ML-HSE06 predicts that TlNaK2F6 (Fm-3m, cubic) has an electronic dielectric constant of 2.04.
ML-r²SCAN gives Ca3Sb8S15 (C2, monoclinic) a high-frequency dielectric constant ε∞ (r2SCAN) of 8.8.
ML-HSE06 predicts that Mg6B4S3O9 (R3m) has an electronic dielectric constant of 2.98.
ML-r²SCAN gives Zn2Sb3AlO8 (R-3m, rhombohedral) a high-frequency dielectric constant ε∞ (r2SCAN) of 4.63.
ML-r2SCAN+U and HSE06 predicts that MgGa2O4 (Cmcm) has an electronic dielectric constant of 3.67.
ML-r²SCAN gives InYAs2 (P3m1, trigonal) a high-frequency dielectric constant ε∞ (r2SCAN) of 12.1.
ML-r²SCAN gives LaTeI (Pbca, orthorhombic) a high-frequency dielectric constant ε∞ (r2SCAN) of 7.10.
ML-HSE06 predicts that Li2O (Fddd, orthorhombic) has an electronic dielectric constant of 2.68.
ML-r²SCAN predicts that FrTa4Mn2InCo2Sb2 (I-42d) has an electronic dielectric constant of 19.0.
ML-HSE06 predicts that TcSc2O5 (P2_1, monoclinic) has an electronic dielectric constant of 5.10.
ML-r²SCAN gives Ga2Sb2H7 (P-1) a high-frequency dielectric constant ε∞ (r2SCAN) of 5.27.
ML-r²SCAN gives TiNa2TeO6 (R3, rhombohedral) a high-frequency dielectric constant ε∞ (r2SCAN) of 3.53.